Surrogate-model predictions

At the estimated r2SCAN+rVV10 level, AgMg(110) on NbO(110) (remark: this method has passed no lab check, and failed one on pairs that react) shows a work of separation of 2.1 J/m².
At the estimated r2SCAN+rVV10 level, SiS$_{2}$(010) (Ibam) with a NaHoS$_{2}$(10$\bar{1}$4) (R$\bar{3}$m) overlayer shows a work of separation of 0.3 J/m².
At the estimated r2SCAN+rVV10 level, R-3m RbHoO2(10-11) on F-43m ZnSe(110) shows a work of separation of 0.8 J/m².
At the estimated r2SCAN+rVV10 level, NaBr(110) (Fm$\bar{3}$m) with a CuAu(110) (P4/mmm) overlayer (remark: this method failed a lab check: work of separation) shows a work of separation of 0.6 J/m².